- tetragonal ZrO₂(100)/InTaO₄(010) heterostructure: ML-r2SCAN+rVV10 with HSE06 band edges valence band offset ΔEv (positive if lower in InTaO₄) 0.4 eV